Estimates, from a fitted model

For each compound: ML-estimated melting temperature [K]; ML-estimated formation energy [eV per atom]; ML-estimated Debye temperature [kelvin]; ML-estimated bulk modulus [GPa]
SiPt3 (space group Pm-3m): 1570, -0.59, 256, 242
RbSbCl4: 564, -1.41, 147, 12.6
Mn0.39Sr0.61Cl2: 927, -2.34, 232, 32.9
Ga0.8Sb1.2Te0.3: 838, -0.24, 231, 47.4
KCsBr2: 908, -2.07, 140, 14.2
SbBr: 538, -0.40, 134, 17.0
CeAg3Br6: 774, -1.20, 131, 23.7
aluminum dichloride: 454, -1.55, 176, 10.1
V4Ag3: 1395, 0.13, 315, 133
Sr2Ni(BO3)2: 1716, -2.77, 480, 105
Rb3GdBr6: 977, -2.10, 132, 14.7
BaNbPt8: 2001, -0.46, 244, 192
Zr2HF9: 707, -3.58, 306, 31.8
PrScSe3: 1723, -2.05, 258, 70
CuSb(PSe3)2: 738, -0.19, 176, 29.9
Mg3Ag6As4S14: 926, -0.48, 224, 43.9
Cs4CI6: 699, -1.20, 87.6, 9.4
VBSb: 1757, -0.34, 427, 130
Ag3As3Au2S11: 715, -0.10, 172, 25.4
Zn3As0.7P1.3: 1351, -0.33, 309, 69
TaI2: 1147, -0.47, 123, 20.6
Sc2WO5: 2247, -3.21, 532, 187
Ca3AlSn3F21: 1132, -3.36, 302, 19.3
Sc2CBr2: 1463, -1.55, 310, 45.6
potassium auride: 895, -0.26, 147, 20.3
EuAl: 1229, -0.41, 233, 35.8
EuSe4SiZn (space group Ama2): 1292, -1.21, 216, 40.0
GeAu2: 815, 0.00, 161, 121
LaCo2: 1274, -0.10, 212, 95
Y26Ru8Cu9: 1142, -0.29, 242, 69
Zn3(PS3)2: 1003, -0.62, 259, 34.7
InCu: 784, -0.07, 253, 81